Surrogate-model predictions

ML-HSE06 run on α-Al2O3, nearest-neighbor pair of an extra, interstitial Li atom and K replacing an Al atom (remark: shallow levels aren't counted) finished: +1/0 level relative to the VBM = 1.36 eV
estimated r2SCAN run on BN (P63/mmc), Y_int in charge state +3, hexagonal finished: energy barrier for diffusion (excluding formation) = 0.81 eV
estimated HSE06 run on 4H-SiC, Ga substituting for Si immediately neighbouring substitutional Lu on the Si site (remark: shallow levels aren't counted) finished: ε(-1/-2) referenced to the valence band edge = 1.44 eV
surrogate HSE06 run on zircon-type HfSiO4, Be-on-Si substitution paired with interstitial Be at nearest-neighbour distance finished: charge-neutral pair binding energy = 10.09 eV